ML-r2SCANh gives Fe3 Ni1 O8 Zn2 (space group C2/m, monoclinic) a formation energy of -1.7 eV per atom.

ML-DFT-r2SCAN predicts that O6 Sn1 Ta1 Y1 (space group P2₁/c, monoclinic) has a formation energy of -3.0 eV per atom.

ML-DFT-r2SCAN gives Sr25Ga5Cu4Ag6 (space group I4/mcm) a formation energy of -0.2 eV per atom.

ML-DFT-r2SCAN gives Ga1 N2 Zr3 (space group P6₃/mmc, hexagonal) a formation energy of -1.5 eV per atom.

ML-DFT-HSE06 predicts that Si35Sr37 (space group P-42m) has a formation energy of -0.5 eV per atom.

ML-r2SCANh gives Ca8P2O5 (space group Cmc21) a formation energy of -2.5 eV per atom.

ML-r2SCAN+rVV10 predicts that Nb1 O7 Ru1 V1 (space group P1, triclinic) has a formation energy of -2.2 eV per atom.

ML-HSEsol predicts that Be7 Co16 Ge8 Pb1 Te32 (space group P1, triclinic) has a formation energy of -0.2 eV per atom.

ML-r2SCAN+rVV10 predicts that Mg4HgCd2ZnSb16 (space group I222) has a formation energy of -0.1 eV per atom.

ML-DFT-PBEsol predicts that Ru2 Ti1 (space group P1̄, triclinic) has a formation energy of -0.3 eV per atom.

ML-DFT-r2SCAN gives Ba1 H8 Mg2 Rh1 (space group P3̄m1, trigonal) a formation energy of -0.4 eV per atom.

ML-DFT-r2SCAN gives Cd1 O4 Pt3 (space group Pm3̄n, cubic) a formation energy of -0.6 eV per atom.

ML-HSE06+D3 predicts that Ge1 S2 Zn1 (space group P3̄m1, trigonal) has a formation energy of -0.5 eV per atom.

ML-DFT-r2SCAN predicts that B2 Co5 Sc1 Sn1 V1 (space group Pmc2₁, orthorhombic) has a formation energy of -0.3 eV per atom.

ML-DFT-r2SCAN gives N2Zn2Ga3 (space group Cmcm) a formation energy of -0.2 eV per atom.

ML-DFT-r2SCAN gives Au1 Nb1 Rh1 (space group I4mm, tetragonal) a formation energy of -0.3 eV per atom.

ML-r2SCAN+U predicts that Mn3FeGaW3O16 (space group C2) has a formation energy of -2.1 eV per atom.

ML-DFT-r2SCAN predicts that Pd3 Te2 (space group P4̄2₁m, tetragonal) has a formation energy of -0.3 eV per atom.

ML-r2SCAN+rVV10 predicts that Ge1 La1 Ta1 (space group P4/nmm, tetragonal) has a formation energy of -0.6 eV per atom.

ML-r2SCAN+U predicts that Ni1 S6 Sb1 Sr2 (space group Fm3̄m, cubic) has a formation energy of -1.1 eV per atom.

ML-DFT-r2SCAN predicts that Au1 B1 Cu2 (space group Cmmm, orthorhombic) has a formation energy of 0.1 eV per atom.

ML-DFT-r2SCAN predicts that As13Te2 (space group P-1) has a formation energy of 0.0 eV per atom.

ML-DFT-r2SCAN predicts that O8 Sn1 Zr3 (space group P1, triclinic) has a formation energy of -3.3 eV per atom.

ML-r2SCAN+rVV10 gives Cl3 K6 Sn1 Te6 Zr2 (space group P3̄1m, trigonal) a formation energy of -1.5 eV per atom.